ML estimates for real and hypothetical materials:

With ML-r2SCAN, we obtain for Sc3PdAl3Si2 (P-62m) (remark: probably metallic, and in good metals electrons carry most of the heat) a minimum lattice thermal conductivity of 1.33 W/(m K).
With ML-r2SCAN, we obtain for Ba15Sc2In14O39 (R3, rhombohedral) a density of 6.53 g/cm³.
With ML-r2SCAN+rVV10, we obtain for the delafossite PtCoO2(01-12)/rhombohedral Zr3O(11-23) interface, lattice match 2 a contact potential of 1.46 eV.
With ML-r2SCAN shifted to the HSE06 gap, we obtain for Sr2ZnSe2F2 (P-4m2, tetragonal) a refractive index at 589 nm (along c) of 2.10.
With ML-r2SCAN+rVV10, we obtain for C12H19BiCl2B2 (P-1, triclinic) a distance to the next conduction band of 0.04 eV.
Calculations on Cu2BaSnSe2Te2 (Fmm2, orthorhombic) with ML-GW (G0W0@HSE06) yield a predicted band gap with spin-orbit coupling of 0.96 eV.
With ML-r2SCAN, we obtain for Sc3Y5O12 (P1, triclinic) a highest polar longitudinal frequency of 675 cm-1.
Calculations on a neutral v_N center in CaBe2N2 (P-3m1, trigonal) (at the N-rich extreme) with ML-r2SCAN yield a unrelaxed formation energy of 5.5 eV.
Calculations on RbSmO2 (P63/mmc) with ML-r2SCAN yield a transverse sound speed of 2.73 km/s.
With ML-HSE06, we obtain for the (010) Zn2SnThP4 surface (Pmn21, orthorhombic) (from the bulk band edges) an electron affinity of 3.94 eV.
Calculations on La7Y3Ta6Ge6O42 (Pca21, orthorhombic) with ML-r2SCAN shifted to the HSE06 gap+SOC yield a birefringence at long wavelengths of 0.041.
Calculations on LaTiN2 (R-3m, rhombohedral) with ML-r2SCAN yield a wavelength (dip in reflectance) of 620 nm.
Calculations on CaEr2Se4 (I-42d) with ML-r2SCAN+rVV10 yield a hydrostatic bulk modulus of 66 GPa.
With ML-r2SCAN, we obtain for ScAgZn4 (F-43m, cubic) an interband ε2 (1.25 eV) of 45.0.
Calculations on ordered AgCrSe1.5S0.5 (C2, monoclinic) with ML-r2SCAN+rVV10 and r2SCAN yield a largest longitudinal d of 5.0 pC/N.
With ML-r2SCAN, we obtain for Nb3ZrIr4 (Fm-3m) a sunlight absorbed by an opaque piece of 37.6 %.
With ML-r2SCAN, we obtain for K2Li14Pb3O14 (Immm, orthorhombic) an elastic constant (C66) of 46.3 GPa.
Calculations on Al2Ni3B4O12 (P42/ncm, tetragonal) (at T = 300 K) with ML-r2SCAN+U yield a heat capacity weighted anharmonic linewidth percent of frequency of 0.89.
Calculations on Nd2MgIrO6 (P21/c, monoclinic) with ML-r2SCAN (remark: 4f moments left out) yield a Curie Weiss temperature of 16 K.
Calculations on NaCu3S2 (P-3m1) with ML-r2SCAN+rVV10 yield a vibrational free energy (100 K) of 27.4 meV/atom.
With ML-r2SCAN, we obtain for SrPd2Si (P4/nmm, tetragonal) a rms Fermi velocity of 5.64 ×10⁵ m/s.
Calculations on B1 beryllium oxide (at T = 300 K) with ML-r2SCAN yield a lattice thermal conductivity of 154 W/(m K).
With ML-r2SCAN, we obtain for MgN6Ga4 (P-6m2, hexagonal) a reflectance (550 nm) of 16.6 %.
Calculations on Ca2Pt7Cr12 (P-6, hexagonal) with ML-r2SCAN yield an interband ε2 (0.5 eV) of 63.
With ML-r2SCAN+U, we obtain for SrCoNbO5 (C2/c, monoclinic) a predicted least direct gap of 1.69 eV.
With ML-r2SCAN, we obtain for Mg8Cr3Ti6F6 (I4/mmm, tetragonal) a lead of parallel spins over the best other order of -27 meV per magnetic atom.
With ML-r2SCAN+U shifted to the HSE06 gap, we obtain for Li4PbSnO6 (C2) a refractive index at 589 nm of 1.98.
With ML-r2SCAN+rVV10 shifted to the HSE06 gap, we obtain for C2H8Cl3MnN (P21/c, monoclinic) a direct absorption at 589 nm of 0.0 per μm.
With ML-r2SCAN+rVV10 with HSE06 band edges, we obtain for Pm-3m RuAl(111) on Fd-3m MgAl2O4(100) (remark: this method failed a lab check) a hole barrier of 4.17 eV.
Calculations on V2Fe5Pd9Pt6 (Cmmm) with ML-r2SCAN yield a spin polarisation of current of 26 %.
With ML-r2SCAN, we obtain for Mg2Cr14Ga2CoGe2 (I4mm, tetragonal) a size of the spin polarisation at Fermi level of 1.5 %.
Calculations on NiIr6Au (P4/mmm) with ML-r2SCAN yield an elastic constant (C44) of 169.2 GPa.